amorphous gallium oxynitride (GaO₀.₃₉₆N₀.₇₃₆) by ML-r²SCAN (remark: a learned potential made the glass) => low-frequency dielectric constant 12
Si₀.₁₅₆₂₅Ge₀.₈₄₃₇₅/Si₀.₂₁₈₇₅Ge₀.₇₈₁₂₅ heterostructure, (001) orientation, at the in-plane lattice constant of Ge by ML-HSE06 + spin-orbit coupling (remark: this method failed a lab check) => conduction band step from the first layer to the second layer -0.1 eV
Sn₃Pt₃Al₈ [Immm, no. 71] by ML-r²SCAN => shear modulus G 37 GPa
Bi₂MgO₆(100) [P4₂/mnm] contacted by SmRh(100) [Pm3̄m], lattice match 2 by ML-r2SCAN+rVV10 with HSE06 band edges (remark: this method failed a lab check; 4f levels left out) => φBn -1.1 eV